Learned estimates of DFT results for materials that may not exist (not first-principles results)

hexagonal SiGeW(20$\bar{2}$1) surface (P$\bar{6}$m2)
functional: ML-r2SCAN meta-GGA
ΔE_CO* (r2SCAN): -1.79 eV

monoclinic Zn$_{16}$SbP$_{7}$N$_{24}$ (Pm), manganese-for-phosphorus substitution
functional: ML-r2SCAN meta-GGA
remark: further charges may be stable
ε(0/−) − E$_{v}$: 1.16 eV

monoclinic Mg$_{12}$Mn$_{8}$Ni$_{5}$O$_{25}$ (C2/m)
functional: ML-r2SCAN+U
CBM effective mass: 2.24 mₑ

Li$_{4}$Be$_{3}$(PO$_{4}$)$_{3}$Cl sodalite
functional: ML-r2SCAN meta-GGA
shear modulus: 48.6 GPa